Estimated by a model fitted to DFT

ML-predicted r2SCAN+rVV10 gives Ni₃Sn₄ (100) deposited on Cu₆Sn₅ (110) an ideal work of separation of 2.47 J/m^2.
ML-predicted r2SCAN+rVV10 gives Ba₂BiSbO₆ (101̄1) deposited on Ca₂Pt₃O₈ (0001) an ideal work of separation of 1.5 J/m^2.
ML-predicted r2SCAN+rVV10 predicts that PtSn (101̄0) deposited on Ba₃SnO (100) has an ideal work of separation of 1.77 J/m^2.
ML-predicted r2SCAN+rVV10 gives SrRuO₃ (010) deposited on LaSe (100) an ideal work of separation of 3.33 J/m^2.